Estimates, from a fitted model

# ML-estimated fundamental gap [electron-volts]
ErCsTe2 = 2.42
Ba3Ge(SbSe4)2 = 1.11
Au4In2Zn4S13 = 1.76
ZrMgO2S = 4.16
SrMnCl4O12 = 3.64
LiSb0.9O0.1 = 0.73
Ba2Tl2Te5 = 0.71
Rb0.2K0.8I = 5.74